Predictions of a model fitted to DFT for known or invented materials (not simulated directly)

1. Ba3SnO(100) [Pm-3m]/MgH2(100) [P4_2/mnm] contact: ML-r2SCAN+rVV10 with HSE06 band edges (remark: this method failed a lab check) electron injection barrier 1.27 eV